- glassy Zr–Ag (92 at.% Zr and 8 at.% Ag): ML-r2SCAN+rVV10 (remark: a learned potential made the glass) ΔEf 0.11 eV atom⁻¹
- HfTaNbOx glass (Hf:Ta:Nb = 61:32:7): ML-r2SCAN+rVV10 (remark: a learned potential made the glass) ΔEf -3.43 eV atom⁻¹
- amorphous Co56Si30Hf14 oxynitride with 50% N: ML-r2SCAN+rVV10 (remark: a learned potential made the glass) ΔEf -1.59 eV atom⁻¹
- amorphous Si65In21W14 oxide: ML-r2SCAN+rVV10 (remark: a learned potential made the glass) ΔEf -2.59 eV atom⁻¹
- InYGaHfOx glass (In:Y:Ga:Hf = 42:30:15:13): ML-r2SCAN+rVV10 (remark: a learned potential made the glass) ΔEf -2.71 eV atom⁻¹
- amorphous Ge61In39 oxide: ML-r2SCAN+rVV10 (remark: a learned potential made the glass) ΔEf -1.74 eV atom⁻¹
- glassy Fe–Ni–Ge–Si (80 at.% Fe, 4 at.% Ni, 10 at.% Ge and 6 at.% Si): ML-DFT (r2SCAN) (remark: a learned potential made the glass) ΔEf 0.02 eV atom⁻¹
- Si0.032B0.768C0.2:H glass (5 at.% H, mass density 2.004 g cm⁻³): ML-r2SCAN+rVV10 (remark: a learned potential made the glass) ΔEf 0.31 eV atom⁻¹
- HfSiMgOx glass (Hf:Si:Mg = 68:21:11): ML-r2SCAN+rVV10 (remark: a learned potential made the glass) ΔEf -3.49 eV atom⁻¹
- amorphous As37Se33Ag30: ML-r2SCAN+rVV10 (remark: a learned potential made the glass) ΔEf 0.02 eV atom⁻¹
- glassy Co–Sn–Fe–P (66 at.% Co, 12 at.% Sn, 9 at.% Fe and 13 at.% P): ML-DFT (r2SCAN) (remark: a learned potential made the glass) ΔEf 0.01 eV atom⁻¹
- amorphous Ni41Si30Hf29 oxide: ML-r2SCAN+rVV10 (remark: a learned potential made the glass) ΔEf -2.86 eV atom⁻¹
- amorphous Si49In38Zn13 oxide: ML-r2SCAN+rVV10 (remark: a learned potential made the glass) ΔEf -2.38 eV atom⁻¹
- Si-Ca-O-N glass (cation ratio Si:Ca = 82:18, N/(N+O) = 0.56): ML-r2SCAN+rVV10 (remark: a learned potential made the glass) ΔEf -1.94 eV atom⁻¹
- TaSiTiOx glass (Ta:Si:Ti = 62:19:19): ML-r2SCAN+rVV10 (remark: a learned potential made the glass) ΔEf -3.06 eV atom⁻¹
- Si-Al-O-N glass (cation ratio Si:Al = 71:29, N/(N+O) = 0.38): ML-r2SCAN+rVV10 (remark: a learned potential made the glass) ΔEf -2.22 eV atom⁻¹
- amorphous Nb57Ta21Al16Ga6 oxide: ML-r2SCAN+rVV10 (remark: a learned potential made the glass) ΔEf -2.89 eV atom⁻¹
- Si0.309C0.691:H glass (6 at.% H, mass density 2.014 g cm⁻³): ML-r2SCAN+rVV10 (remark: a learned potential made the glass) ΔEf 0.50 eV atom⁻¹
- glassy Fe–Co–Zr (68 at.% Fe, 18 at.% Co and 14 at.% Zr): ML-DFT (r2SCAN) (remark: a learned potential made the glass) ΔEf 0.04 eV atom⁻¹
- Ga–Ge–Te glass (15 at.% Ga, 6 at.% Ge and 79 at.% Te): ML-r2SCAN+rVV10 (remark: a learned potential made the glass) ΔEf -0.05 eV atom⁻¹
- amorphous Zn27As13S24Se36: ML-r2SCAN+rVV10 (remark: a learned potential made the glass) ΔEf -0.39 eV atom⁻¹
- glassy Cu–Ni–B–P (41 at.% Cu, 26 at.% Ni, 7 at.% B and 26 at.% P): ML-DFT (r2SCAN) (remark: a learned potential made the glass) ΔEf -0.08 eV atom⁻¹
- amorphous Pb55Mg45 oxide: ML-r2SCAN+rVV10 (remark: a learned potential made the glass) ΔEf -1.89 eV atom⁻¹
- Nb–Ge–S glass (56 at.% Nb, 11 at.% Ge and 33 at.% S): ML-r2SCAN+rVV10 (remark: a learned potential made the glass) ΔEf -0.67 eV atom⁻¹
- hafnium calcium oxide glass (Ca/(Hf+Ca) = 0.05): ML-r2SCAN+rVV10 (remark: a learned potential made the glass) ΔEf -3.72 eV atom⁻¹
- amorphous Si45Hf42Zr13 oxide: ML-r2SCAN+rVV10 (remark: a learned potential made the glass) ΔEf -3.33 eV atom⁻¹
- Si-Na-O-N glass (cation ratio Si:Na = 85:15, N/(N+O) = 0.71): ML-r2SCAN+rVV10 (remark: a learned potential made the glass) ΔEf -1.54 eV atom⁻¹
- InZnWGaOx glass (In:Zn:W:Ga = 61:22:10:7): ML-r2SCAN+rVV10 (remark: a learned potential made the glass) ΔEf -1.83 eV atom⁻¹
- amorphous B50La36Si14 oxynitride with 23% N: ML-r2SCAN+rVV10 (remark: a learned potential made the glass) ΔEf -2.68 eV atom⁻¹
- MgSiOx glass (Mg:Si = 52:48): ML-r2SCAN+rVV10 (remark: a learned potential made the glass) ΔEf -3.00 eV atom⁻¹
- Si–As–Se glass (28 at.% Si, 12 at.% As and 60 at.% Se): ML-r2SCAN+rVV10 (remark: a learned potential made the glass) ΔEf -0.31 eV atom⁻¹
- SnGaMgWOx glass (Sn:Ga:Mg:W = 73:17:6:4): ML-r2SCAN+rVV10 (remark: a learned potential made the glass) ΔEf -1.85 eV atom⁻¹